# Learned estimates of DFT results for possibly hypothetical materials (not first-principles results)

With ML-r2SCAN+rVV10, we obtain for C2/m TiO(20-1)/F-43m CdTe(110), fit 3 (remark: this method failed a lab check) a work of separation of 1.14 J/m².
With ML-r2SCAN+rVV10, we obtain for Pmmn CuTe(001)/Ibam V6Si5(011) (remark: this method failed a lab check) a work of separation of 1.23 J/m².
Calculations on P-4m2 Si3Ge(112) [diamond structure (110)]/Immm RbO(011), fit 2 with ML-r2SCAN+rVV10 (remark: this method failed a lab check) yield a work of separation of 0.46 J/m².
With ML-r2SCAN+rVV10, we obtain for Fm-3m Au(110) on Fm-3m CeO2(110) (remark: this method failed a lab check) a work of separation of 1.04 J/m².
Calculations on P-3m1 SrMg2Bi2(0001) on P63/mmc Hf3Al3C5(0001) with ML-r2SCAN+rVV10 (remark: this method failed a lab check) yield a work of separation of 1.57 J/m².
Calculations on P63/mmc Be(0001) on Cmce Ta3I7(001) with ML-r2SCAN+rVV10 (remark: this method failed a lab check) yield a work of separation of 0.12 J/m².
With ML-r2SCAN+rVV10, we obtain for Fd-3m LaNi2(100) on P6222 NbGe2(0001) (remark: this method failed a lab check) a work of separation of 3.08 J/m².
With ML-r2SCAN+rVV10, we obtain for Fm-3m SrF2(111) on Cmc21 BaMgF4(010) (remark: this method failed a lab check) a work of separation of 0.58 J/m².
Calculations on I4/mmm La2BiO2(103)/Pnma SrZnO2(001) with ML-r2SCAN+rVV10 (remark: this method failed a lab check) yield a work of separation of 1.34 J/m².
Calculations on Pmn21 TaIrTe4(001)/P4/mmm MnIr(110) with ML-r2SCAN+rVV10 (remark: this method failed a lab check) yield a work of separation of 1.54 J/m².
With ML-r2SCAN+rVV10, we obtain for I-43d Cu15Si4(100)/I4/mmm Ca4As2O(001) (remark: this method failed a lab check) a work of separation of 1.42 J/m².
With ML-r2SCAN+rVV10, we obtain for P-6m2 WN(0001)/Cmcm Ta3N5(001) (remark: this method failed a lab check) a work of separation of 3.88 J/m².
Calculations on Pm-3m FeRh(100) on Pca21 HfO2(100) with ML-r2SCAN+rVV10 (remark: this method failed a lab check) yield a work of separation of 1.93 J/m².
Calculations on Cmc21 SrBi2Ta2O9(100) on I4/mmm Ba2PbO4(112) with ML-r2SCAN+rVV10 (remark: this method failed a lab check) yield a work of separation of 1.68 J/m².
Calculations on Pnma Ca2SiO4(010) on I4/mmm Sr2ZnN2(001) with ML-r2SCAN+rVV10 (remark: this method failed a lab check) yield a work of separation of 1.17 J/m².
Calculations on Fm-3m Pb(111)/I4/mmm Cs2HgO2(110) with ML-r2SCAN+rVV10 (remark: this method failed a lab check) yield a work of separation of 0.43 J/m².